Values estimated by a neural network for possibly hypothetical materials

Crystal, Space group, Case, Functional, Remark, Result
Rh(001) bonded to Sr-terminated SrHfO3(010) (orthorhombic perovskite structure), -, -, ML-r²SCAN+rVV10 with HSE06 band edges, -, ΦBn 2.7 eV
ZnV2O6(10-1)/CaWO4(101) heterojunction, -, -, ML-r²SCAN+rVV10 with HSE06 band edges, -, valence band lineup (film measured from the substrate) -0.1 eV
Sr4MgCoN3O2, P2_1/c, -, ML-DFT-r2SCAN, -, rigidity modulus 48 GPa
amorphous Ga36Sn6As53Sb5, -, -, ML-r²SCAN+rVV10, a learned potential made the glass, formation energy relative to the pure elements -0.2 eV atom⁻¹
Na4Be5Sn2Ge2P10, Pmn2_1, -, ML-DFT-r2SCAN, -, total (electronic + ionic) dielectric constant 13
C2H2F5N3S, P2_1/c, -, ML-r²SCAN+rVV10, -, predicted band gap Eg 4.9 eV
Ba2TmIn4O8, Cmmm, -, ML-DFT-r2SCAN, 4f levels left out, predicted band gap Eg 0.0 eV
Fe4Rh2Ir3, C2/m, -, ML-DFT-r2SCAN, -, ħω_p 3.0 eV
manganous fluoride (MnF2), P4_2/mnm, "(110) surface, from the bulk band edges", ML-r²SCAN+U, -, E_vac − E_VBM 6.9 eV
Cs2Zn3AcF12, R-3m, -, ML-DFT-HSE06, -, predicted band gap Eg 0.0 eV
"AlAsSb (25% Sb)/Zn0.4375Cd0.5625S0.6875Te0.3125 interface, (110) orientation, at the in-plane lattice constant of ZnSe0.9375Te0.0625", -, -, ML-HSE06 with spin–orbit coupling, this method failed a lab check, conduction band lineup (second layer measured from the first layer) -0.4 eV
CrV5F24, P-1, -, ML-DFT-r2SCAN, -, hole effective mass 20 m₀
SrAl3FeGe4Rh4, R3m, -, ML-DFT-r2SCAN, -, predicted band gap Eg 0.0 eV
La2Nd2H, P4/mmm, -, ML-r²SCAN+rVV10, -, rigidity modulus 22 GPa
NaCd2InS4, I-42m, -, "ML-r²SCAN+rVV10, quasi-harmonic to first order", -, r2SCAN-calculated average linear thermal expansivity at room temperature 5 ×10⁻⁶ K⁻¹
NaP3, C222_1, -, "ML-r²SCAN, without spin-orbit coupling, over all directions", -, electron effective mass 0.8 m₀
ZnAl4ZrN6, Cm, (110) surface, ML-DFT-r2SCAN, -, E_vac − E_VBM 5.2 eV
"β-Al0.5In0.5GaO3/β-Al0.75In0.25GaO3 interface, (010) orientation, at the in-plane lattice constant of β-Ga2O3", -, -, an ML model of a dielectric-dependent hybrid with spin–orbit coupling, this method failed a lab check, valence band lineup (first layer measured from the second layer) 0.2 eV
Al3SbP2, Cmc2_1, -, ML-r²SCAN and r²SCAN+rVV10, -, total (electronic + ionic) dielectric constant 10
Mg12VCu2Ag6Rh5, P-1, -, ML-DFT-r2SCAN, -, bulk modulus K 91 GPa
Si(100)/K2MgH4(001) heterojunction, -, -, ML-r²SCAN+rVV10 with HSE06 band edges, -, valence band lineup (film measured from the substrate) 1.9 eV
dicobalt triselenide (Co2Se3), Ia-3, Sn_Co, ML-DFT-HSE06, further charges may be stable, (+/0) charge transition level above the VBM 0.6 eV
KRb4TbH8, C2/m, -, ML-DFT-r2SCAN, -, hole effective mass 3 m₀
Mg3In2O6, C2/m, (131) surface, ML-DFT-r2SCAN, -, E_vac − E_VBM 5.7 eV